Crystal, Method, Remark, Work of separation [J/m2]
CuAu(101)/CaTiO3(100) (orthorhombic perovskite structure) interface, ML-r²SCAN+rVV10, this method failed a lab check, 0.8
Mo(110)/SrMoO4(001) (scheelite structure) interface, ML-r²SCAN+rVV10, this method failed a lab check, 1.6
Cr(110)/Ni2Si(101) (Co2Si structure) interface, ML-r²SCAN+rVV10, this method failed a lab check, 4.3
Os(0001) on Nb2O5(111) (B-type pentoxide structure), ML-r²SCAN+rVV10, this method failed a lab check, 1.4